CoThBC in P4/nmm, No. 129 was studied in ML-DFT-r2SCAN, where its DOS(EF) equals 0.300 per eV per atom.
Within ML-DFT-r2SCAN, MgAlO(AsO4) in C2/c is found to have an energy offset between the first and second valence bands of 0.220 eV.